Values estimated by a neural network for materials that may not exist (not first-principles results)

crystal, space group, case, functional, remark, result
C12H6Br2Cu2FeN8, "C2/c, no. 15", "(100) facet, from the bulk band edges", ML-r2SCAN+rVV10, -, VBM depth below vacuum 4.82 eV
a-As31Sb26Se43, -, -, ML-r2SCAN with HSE06's shift, a learned potential made the glass; this method failed a lab check, estimated Eg (Tauc) 1.09 eV
Cu3Sb4O6Cl6, "P-4m2, no. 115", at 300 K, ML-r2SCAN+U, -, κ_lat without phonon-isotope scattering 1.11 W m-1 K-1
CsIrO4, C2/c, "Cs migration by the vacancy mechanism, charge: 2, path: the easiest", ML-HSE06 on a learned potential's paths, -, activation energy for migration 0.54 eV